Calculated results with some random noise added

Y substituting for Hf in the first coordination shell of La occupying one Zr site in Hf0.5Zr0.5O2 in hafnia's polar orthorhombic form, with Hf and Zr in alternate (001) planes was studied in approximate HSE06, where its Fermi-level-dependent binding energy at mid-gap equals -0.32 eV. W occupying one Hf site adjacent to one La atom in place of a host Hf atom in monoclinic HfO2 in P21/c was studied in approximate HSE06, where its binding energy (positive if they attract) (La_Hf(0) + W_Hf(+2) → La_Hf–W_Hf(+2)) equals 0.67 eV. The F_O-H_i complex in cubic Sc2O3 was studied in approximate HSE06, where its neutral complex dissociation energy equals 3.64 eV. Within approximate HSE06, S on N's site next to Y on Al's site in wurtzite AlN is found to have a binding energy (positive if they attract) (Fermi level at the conduction band's bottom) of 0.12 eV. Within approximate HSE06, a nearest-neighbor pair of a fluorine atom at an interstitial site and gold in place of one silicon atom in silicon is found to have a binding energy associated with Au_Si(+1) + F_i(+1) → Au_Si–F_i(+2) of 0.36 eV. Within approximate HSE06, the nearest-neighbour configuration of interstitial H and an empty Cd lattice site in sphalerite-type CdTe is found to have a binding energy (positive if they attract) (Fermi level at the conduction band's bottom) of 1.25 eV. Within approximate HSE06, the nearest-neighbour configuration of Si on the Hf sublattice and the La-on-Hf substitution in hafnon (HfSiO4) is found to have a complex binding energy with E_F at mid-gap of 0.35 eV. Within approximate HSE06, the Y-on-Ca substitution directly beside the O-on-F substitution in fluorite CaF2 (remark: the host may rearrange around O_F–Y_Ca(-2); the host may rearrange around Y_Ca(-1)) is found to have a binding energy (Fermi level at the conduction band's bottom) of 0.13 eV. O on Se's site next to interstitial H in bulk 2H-WSe2 was studied in approximate HSE06, where its complex binding energy with E_F at mid-gap equals 0.11 eV. Within approximate HSE06, Cl on the C sublattice with interstitial H as its nearest neighbour in 4H-SiC (remark: Cl_C–H_i(+4) may not be converged) is found to have a binding energy of the pair in charge state +4 of -1 eV. Within approximate HSE06, a single F atom replacing N with substitutional C on the Ga site as its nearest neighbour in wurtzite GaN in P63mc is found to have a binding energy evaluated at the valence band's top of 1.13 eV. Within approximate HSE06, the Ga_As-Mg_Ga complex in ZB GaAs is found to have a complex binding energy for total charge 0 of 0.37 eV.